Estimated by a model fitted to DFT

Formula, Method, Remark, Work of separation [J/m²]
Zr3O(10-11) [R-3c]/PrHg(100) [Pm-3m] interface, ML-r²SCAN+rVV10, -, 2.6
C2/m CuAl(001) on R-3m NaLuS2(10-14), ML-r²SCAN+rVV10, this method failed a lab check: work of separation, 1